Estimated by a model fitted to DFT

P-4m2 Ga2AsP(100) [zincblende (110)] on C2/m Sb2AsS2(20-1) by ML-estimated r2SCAN+rVV10 => interface separation energy 0.41 J m⁻²
cubic potassium chloride (100) grown on cubic Ca3BiN(100) by ML-estimated r2SCAN+rVV10 => interface separation energy 0.41 J m⁻²
hexagonal palladium silicide (10-10) grown on cubic BaMoO3(110) by ML-estimated r2SCAN+rVV10 => interface separation energy 1.3 J m⁻²
cubic Pd3Sn(100) grown on fcc rhodium(111) by ML-estimated r2SCAN+rVV10 => interface separation energy 3.85 J m⁻²